The following values are all machine-learning estimates of the named functional's results, rather than calculations or measurements. Some random noise has been added.

As for interstitial Co next to interstitial Li in zinc-blende InP (F-43m), the binding energy (energy cost of separating the pair) for neutral defects with surrogate HSE06 comes out at 0.9 eV.
The surrogate HSE06 prediction for the complex binding energy (neutral defects, > 0 is attractive) of a nearest-neighbor Si(O)–Na(i) pair in α-SnO (P4/nmm) is 0.83 eV.
The surrogate HSE06 result for the binding energy (positive if they attract) (between neutral defects) of C on O's site next to Se on O's site in Si2N2O (Cmc21) is -0.24 eV.
The surrogate HSE06 complex binding energy (neutral defects, positive = bound) for the arsenic–silicon complex (AsO–SiHf) in orthorhombic hafnia (#29) is 1.6 eV.
